Rough figures, taken from calculations and perturbed at random.

Here the transition level above valence band (+1/0) for Hf on Al's site next to interstitial N in wurtzite AlN (P63mc) is given by approximate r²SCAN as about 1.2 eV.
Checked the approximate r²SCAN transition level above valence band (0/-2) for the vacancy–H complex (V_N–H_i) in beta-Si3N4 (remark: the host may rearrange around v_N–H_i(0)) and got 3.31 eV.
For F on O's site next to F on O's site in alpha-Al2O3 (R-3c), the approximate HSE06 transition level above valence band (+2/0) is 6.66 eV.
What does approximate HSE06 give for the transition level above valence band (0/-2) of the In–In complex (InHf–InHf) in monoclinic HfO2? about 1.54 eV.
According to approximate PBE0, the transition level above valence band (-1/-3) for the Sr–F complex (Sr_Zr–F_i) in monoclinic ZrO2 (remark: Sr_Zr–F_i(-1) can rearrange into a lower defect; the host may rearrange around Sr_Zr–F_i(-1); Sr_Zr–F_i can rearrange into a lower defect) equals 2.54 eV.
With the approximate r²SCAN functional, the transition level above valence band (+2/+1) for the Al–As complex (AlGa–AsN) in GaN works out to about -0.25 eV.
Q: What is the approximate HSE06 transition level above valence band (+3/+2) for the Li–N complex (LiGa–NO) in beta-Ga2O3 (C2/m)? A: 1.53 eV.
The approximate HSE06 transition level above valence band (+1/0) for the Mg–P complex (MgSi–PSi) in 4H-SiC is about 0.12 eV.
For the transition level above valence band (+1/-1) of Li on Zn's site next to a vacancy of O in InGaZnO4 (P2/m, an ordered alloy), approximate r²SCAN yields about 2.54 eV.
As for the vacancy–H complex (V_Si–H_i) in alpha-quartz SiO2 (remark: v_Si–H_i(-1) may not be converged), the transition level above valence band (-1/-2) with approximate PBE0 comes out at 4.70 eV.
Here the transition level above valence band (+3/+1) for the C–Ga complex (CO–GaSi) in low quartz (SiO2) (remark: C_O–Ga_Si(+3) can rearrange into a lower defect; C_O–Ga_Si(+3) may not be converged; C_O–Ga_Si(+1) has rearranged away from the named sites; C_O–Ga_Si can rearrange into a lower defect; the host may rearrange around C_O–Ga_Si(+3)) is given by approximate HSE06 as about 1.8 eV.
